Estimated by a model fitted to DFT

estimated r2SCAN+rVV10 predicts that the LiPd(0001) [P-6m2]/Ca3SiO(100) [Pnma] interface (remark: this method failed a lab check: work of separation) has an ideal work of separation of 1.7 J m-2.
estimated r2SCAN+rVV10 predicts that the LaPt2(111) [Fd-3m]/Ca2SnO4(010) [Pbam] interface (remark: this method failed a lab check: work of separation) has an ideal work of separation of 2.59 J m-2.
estimated r2SCAN+rVV10 gives the Mo2B(211) [I4/mcm]/Ag3Sn(100) [Pmmn] interface an ideal work of separation of 2.73 J m-2.
estimated r2SCAN+rVV10 predicts that the NbAs(001) [I41md]/La2O3(01-11) [P-3m1] interface (remark: this method failed a lab check: work of separation) has an ideal work of separation of 1.71 J m-2.
estimated r2SCAN+rVV10 predicts that R-3c Ti2O3(11-20) on P63/mmc Sr(10-10) has an ideal work of separation of 1.37 J m-2.
estimated r2SCAN+rVV10 predicts that I4/mmm MoSi2(101) on Pm-3m Ti3InN(100) has an ideal work of separation of 3.42 J m-2.
estimated r2SCAN+rVV10 predicts that the AgYTe2(001) [P-421m]/Cu2ZnGeS4(001) [I-42m] interface has an ideal work of separation of 0.65 J m-2.
estimated r2SCAN+rVV10 predicts that an Y(0001) coating on Al-ended Ti2AlC(0001) (remark: this method has passed no lab check, and failed one on pairs that react) has an ideal work of separation of 2.67 J m-2.
estimated r2SCAN+rVV10 predicts that the NbRh3(111) [Pm-3m]/AlPO4(10-10) [P3121] interface (remark: this method failed a lab check: work of separation) has an ideal work of separation of 1.03 J m-2.
estimated r2SCAN+rVV10 predicts that the WTe2(001) [Pmn21]/V3Sn(111) [Pm-3n] interface has an ideal work of separation of 1.85 J m-2.
estimated r2SCAN+rVV10 predicts that the SrSnO3(101) [Pnma]/Sr3Sn2O7(100) [Cmcm] interface has an ideal work of separation of 2.87 J m-2.
estimated r2SCAN+rVV10 gives the LaOCl(001) [P4/nmm]/CaHI(001) [P4/nmm] interface an ideal work of separation of 0.35 J m-2.
estimated r2SCAN+rVV10 predicts that the SrTiO3(110) [Pm-3m]/BaMoO4(001) [I41/a] interface has an ideal work of separation of 0.88 J m-2.
estimated r2SCAN+rVV10 gives the MgPd(110) [Pm-3m]/Ra(110) [Im-3m] interface an ideal work of separation of 1.43 J m-2.
estimated r2SCAN+rVV10 gives RuAl(110) on OsO2(110) (rutile structure) (remark: this method has passed no lab check, and failed one on pairs that react) an ideal work of separation of 2.78 J m-2.
estimated r2SCAN+rVV10 gives R-3m CuInO2(01-12) on I-42d AgAlS2(110) an ideal work of separation of 0.95 J m-2.
estimated r2SCAN+rVV10 gives the LiPb(10-11) [R-3m]/Ru(0001) [P63/mmc] interface an ideal work of separation of 2.5 J m-2.
estimated r2SCAN+rVV10 gives the SrGa4(112) [I4/mmm]/Na3OCl(100) [Pm-3m] interface (remark: this method failed a lab check: work of separation) an ideal work of separation of 1.25 J m-2.
estimated r2SCAN+rVV10 predicts that the InS(010) [Pnnm]/LaCuOS(102) [P4/nmm] interface has an ideal work of separation of 0.73 J m-2.
estimated r2SCAN+rVV10 gives Pm-3m NbRh3(100) on Fm-3m HfB12(111) an ideal work of separation of 5.68 J m-2.
estimated r2SCAN+rVV10 predicts that the FePt(100) [P4/mmm]/Ni3P(110) [I-4] interface has an ideal work of separation of 3.34 J m-2.
estimated r2SCAN+rVV10 gives the La2O2Se(01-11) [P-3m1]/AlInAs2(112) [P-4m2] [zincblende (110)] interface an ideal work of separation of 0.92 J m-2.
estimated r2SCAN+rVV10 gives the PdCoO2(0001) [R-3m]/Ag3AsS4(010) [Pmn21] interface (remark: this method failed a lab check: work of separation) an ideal work of separation of 2.55 J m-2.
estimated r2SCAN+rVV10 gives the ZrRu(110) [Pm-3m]/ZnCr2O4(100) [Fd-3m] interface (remark: this method failed a lab check: work of separation) an ideal work of separation of 3.46 J m-2.
estimated r2SCAN+rVV10 gives the TiB(001) [Pnma]/Pt(110) [Fm-3m] interface an ideal work of separation of 5.51 J m-2.
estimated r2SCAN+rVV10 gives the RuO2(110) [P42/mnm]/VB(010) [Cmcm] interface an ideal work of separation of 4.76 J m-2.
estimated r2SCAN+rVV10 predicts that the Nb3Se4(10-10) [P63/m]/NbP(101) [I41md] interface has an ideal work of separation of 1.62 J m-2.
estimated r2SCAN+rVV10 gives C2/m Pt3Si(110) on Cmcm SrSn(001) an ideal work of separation of 2.14 J m-2.
estimated r2SCAN+rVV10 gives the Cd(0001) [P63/mmc]/Ru(10-11) [P63/mmc] interface an ideal work of separation of 2.88 J m-2.
estimated r2SCAN+rVV10 predicts that the NbSi2(0001) [P6222]/Sr4As2O(101) [I4/mmm] interface (remark: this method failed a lab check: work of separation) has an ideal work of separation of 1.39 J m-2.
estimated r2SCAN+rVV10 predicts that P42/mnm GeO2(100) on F-43m CdSe(100) has an ideal work of separation of 0.49 J m-2.
estimated r2SCAN+rVV10 predicts that Im-3m Fe(110) on I4/mmm In(001) has an ideal work of separation of 2.51 J m-2.